Throughout this document, values are a machine-learned model's estimates of what the named functional would produce, not calculations or measurements. Some random noise has been added.

The entry for an interface holding an amount of F equivalent to 1 ML between Pt(001) and SrMoO₄(112) (remark: not checked against measurements) records the ML-r2SCAN meta-GGA interfacial work of separation as 0.9 J m-2.
With the ML-HSE06 hybrid DFT functional, the pair binding energy for neutral defects (> 0 is attractive) for Cu on Ge's site next to interstitial Co in rutile GeO2 (P42/mnm) works out to about 4.2 eV.
Estimated interface segregation energy (lowest-energy interface site minus semiconductor bulk site) for an interface between TaPt₂ and Si(100) containing an extra Zr atom between lattice sites (remark: an idealized interface) (ML-r2SCAN meta-GGA): -2.2 eV.
For a complex of a substitutional Ta dopant and a Pt interstitial (Ta_Si–Ptᵢ) in diamond cubic Si, ML-HSE06 hybrid DFT gives the pair binding energy (neutral defects, isolated defects minus complex) as 2.5 eV.
The ML-r2SCAN+rVV10 number for the relaxed separation work of Cu(111)/TeO₂(101) with 0.19 ML of F between film and substrate (remark: this method failed a lab check: a work of adhesion's change between two substrates) is 0.57 J m-2.
